FrLiTi$_2$H$_8$ [R$\bar{3}$, no. 148] was studied in ML-r2SCAN shifted to the HSE06 gap, where its Abbe number (ν$_d$) equals 11.6.

Within ML-r2SCAN shifted to the HSE06 gap, NaAgPtF$_6$ [P$\bar{3}$1c, no. 163] is found to have an Abbe number (ν$_d$) of 14.1.

Within ML-r2SCAN+rVV10 shifted to the HSE06 gap, NaBeP [Pnma] is found to have an Abbe number (ν$_d$) of 9.0.

Within ML-r2SCAN+U shifted to the HSE06 gap, Mg$_{30}$MnSrO$_{32}$ [P4/mmm, no. 123] is found to have an Abbe number (ν$_d$) of 60.8.

Ba(OCCl)I [Pnma, no. 62] was studied in ML-r2SCAN shifted to the HSE06 gap+SOC, where its Abbe number (ν$_d$) equals 30.3.

In$_3$SBr$_7$ [P3m1, no. 156] was studied in ML-r2SCAN+rVV10 shifted to the HSE06 gap, where its Abbe number (ν$_d$) equals 17.2.

H$_{10}$C$_{11}$BrN$_4$F [C2/c, no. 15] was studied in ML-r2SCAN+rVV10 shifted to the HSE06 gap, where its Abbe number (ν$_d$) equals 18.3.

Within ML-r2SCAN+rVV10 with independent particles and HSE06's gap, Ga$_5$As$_5$H$_5$PbBr$_8$Cl [Pmn2$_1$, no. 31] is found to have an Abbe number (ν$_d$) of 10.5.